# Surrogate-model predictions (not simulated directly)

Calculations on F6 Sn1 Tl2 (#14) with ML-hybrid DFT (HSE06) yield a predicted bandgap of 5.62 eV.